formula & space group & theory & remark & result \\
\hline
V$_{3}$Y$_{2}$S & P6$_{3}$/mmc & ML-r2SCAN meta-GGA & - & resistivity times mean free path along worst axis 53 ×10⁻¹⁶ Ω m² \\
Ba$_{3}$ZnAu$_{4}$ & Pmmn & ML-r2SCAN meta-GGA & - & density 8.83 g/cm³ \\
Ho6In3Ge5 & Cm & ML-r2SCAN meta-GGA & - & lowest plasma frequency 2.08 eV \\
tetragonal SrGaCuAs2 & I-4m2 & ML-r2SCAN meta-GGA & - & density 5.71 g/cm³ \\
Sc$_{4}$AgAu$_{5}$ & P-3m1 & ML-r2SCAN meta-GGA & - & mean sound speed 1.82 km/s \\
HfSiO$_{4}$(101) (I4$_{1}$/amd)/AlN(11-20) (P6$_{3}$mc) stack & - & ML-r2SCAN+rVV10 with HSE06 band edges & - & conduction offset (film less substrate) 0.08 eV \\
Ti3Sb on Ge(110) & - & ML-r2SCAN with HSE06 band edges & this method failed a lab check & hole barrier 0.12 eV \\
Sr$_{6}$Sc$_{7}$Mn$_{3}$Te$_{6}$S$_{15}$ & P-1 & ML-r2SCAN meta-GGA & - & widest phonon gap 7 cm-1 \\